Task: estimate the ML-r2SCAN+SOC result for FrK2AlO3 (space group Pn-3).
Answer: conduction spin splitting 0 meV